Task: estimate the ML-r²SCAN result for K₃PbF₇ (space group #8).
Answer: hole effective mass 15.0 m_0

Q: What does ML-r2SCAN+rVV10 give for C₁₅H₉NO₄ (space group #2)?
A: The hole effective mass is 7.5 m_0.

Q: What does ML-r²SCAN give for Ca₅La₄Pr₆O₂₀ (space group #15)?
A: The hole effective mass is 3.3 m_0.

Task: estimate the ML-r²SCAN result for Ba2As6O11 (space group P1).
Answer: hole effective mass 5.0 m_0

Task: estimate the ML-r²SCAN result for La₈Lu₄Sb₆As₃H₉ (space group #6).
Answer: hole effective mass 0.37 m_0

Q: What does ML-r2SCAN+U+rVV10 give for MnIn2Br4 (space group Fddd)?
A: The hole effective mass is 1.41 m_0.

Task: estimate the ML-r2SCAN+rVV10 result for Al₄AsOsS₇ (space group #15).
Answer: hole effective mass 2.45 m_0

Q: What does ML-r2SCAN+rVV10 give for C₉H₁₂O₈Zn (space group #2)?
A: The hole effective mass is 6.2 m_0.

Q: What does ML-r2SCAN+rVV10 give for P8H2C2N2O (space group C2/c)?
A: The hole effective mass is 1.38 m_0.

Task: estimate the ML-r²SCAN result for Ba₂SrWO₆ (space group #12).
Answer: hole effective mass 3.7 m_0

Task: estimate the ML-r2SCAN+rVV10 result for KCrP₂SeS₆ (space group #5).
Answer: hole effective mass 3.4 m_0

Q: What does ML-r2SCAN+U+rVV10 give for Na6MgI8 (space group R-3m)?
A: The hole effective mass is 1.96 m_0.

Task: estimate the ML-r²SCAN result for Rb2NdP5O15 (space group Cc).
Answer: hole effective mass 26.0 m_0

Q: What does ML-r2SCAN+rVV10 give for ZnH₄Au₄C₄N₄F₆ (space group #43)?
A: The hole effective mass is 1.01 m_0.

Q: What does ML-r2SCAN+rVV10, without spin-orbit coupling, averaged at 300 K, over all directions give for La₃AsP₂S₁₂ (space group #1)?
A: The avg. mh* is 3.3 m_0.

Q: What does ML-r2SCAN+rVV10 give for BaCa3Hf3Sn3S16 (space group C2/m)?
A: The hole effective mass is 1.21 m_0.

Task: estimate the ML-r2SCAN+rVV10 result for C₁₂H₂₄CaF₂N₆O₇ (space group #5).
Answer: hole effective mass 11.1 m_0

Q: What does ML-r2SCAN+rVV10 give for C₆H₅Br₂N₅ (space group #14)?
A: The hole effective mass is 6.1 m_0.

Task: estimate the ML-r2SCAN+rVV10 result for FrUNb₄CuSe₂₁ (space group #2).
Answer: hole effective mass 7.4 m_0

Task: estimate the ML-r2SCAN+rVV10 result for C₄H₉B₅La₂O₁₅ (space group #9).
Answer: hole effective mass 12.5 m_0

Q: What does ML-r²SCAN give for perovskite bismuth indate (space group #33)?
A: The hole effective mass is 3.15 m_0.

Q: What does ML-r²SCAN give for ScNaO₂ (space group #166)?
A: The hole effective mass is 1.86 m_0.

Task: estimate the ML-r2SCAN+rVV10 result for TbInSiO₅ (space group #15).
Answer: hole effective mass 2.89 m_0

Q: What does ML-r²SCAN give for Mg₃Al₂O₆ (space group #139)?
A: The hole effective mass is 1.39 m_0.